Task: estimate the ML-r2SCAN result for ZnAg2BSe4 [I-42m].
Answer: rms Fermi velocity 2.52 ×10⁵ m/s